Estimates, from a fitted model

# ML-estimated elastic constant C11 [gigapascals]; ML-estimated volume per atom [Å³]; ML-estimated hardness [GPa]; ML-estimated formation enthalpy per atom [eV/atom]; ML-estimated Debye temperature [K]
HfSi3Ni3Rh2O14: 281, 10.52, 12, -2.2, 534
Tl3SbO3: 44.3, 21.2, 1.3, -1.0, 136
DyB2Rh3: 392, 12.94, 13, -0.73, 485
BaTa2O6: 224, 13.71, 7.5, -3.2, 394
CsMgF3: 84, 16.58, 2.1, -3.6, 324
V0.7Ta0.3: 252, 15.13, 4.9, -0.10, 296
PbLiF3: 100, 12.40, 1.5, -2.7, 293
Sm2Mn2O7: 311, 11.45, 13, -2.9, 528
LiMgF3: 144, 9.81, 2.9, -3.6, 634
Fe0.65Mn0.35: 182, 12.16, 5.3, -0.02, 437
ErHf: 111, 26.3, 1.2, -0.08, 201
CsPd0.1Ni0.9Br3: 28.8, 30.2, 0.9, -1.3, 137
Mo5B2O: 473, 11.76, 14, -0.57, 496
LaGd3O6: 211, 15.60, 7.0, -3.8, 370
HfSnO4: 343, 11.83, 10, -2.9, 498
CsAsI6 (space group R-3): 15.1, 43.1, 0.69, -0.48, 94.0